Machine-learning estimates, not calculations

Formula; Method; Remark; W_sep [J/m²]
TaN(101̄0) [P6̄m2] on Co₂MnSi(111) [Fm3̄m]; ML-r2SCAN+rVV10; -; 2.95
Zn₂SnO₄(001) [Imma] [spinel (100)] on HgI₂(001) [P4₂/nmc]; ML-r2SCAN+rVV10; -; 0.43
Fd-3m MgCu2(111) on P63/mmc SrCuAs(11-20); ML-r2SCAN+rVV10; this method failed a lab check: work of separation; 1.97
ZrH₂(101) [I4/mmm] on BAs(111)B [F4̄3m]; ML-r2SCAN+rVV10; this method failed a lab check: work of separation; 2.17
P4/mmm MnPt(110) on P63mc MoN(10-11); ML-r2SCAN+rVV10; -; 3.08
I4/mcm Ir3Si(001) on Fm-3m ScS(100); ML-r2SCAN+rVV10; -; 3.16
ScPtSb(110) [F4̄3m] on La₂Hf₂O₇(110) [Fd3̄m]; ML-r2SCAN+rVV10; -; 0.9
YGe(001) [Cmcm] on KBr(110) [Fm3̄m]; ML-r2SCAN+rVV10; this method failed a lab check: work of separation; 0.53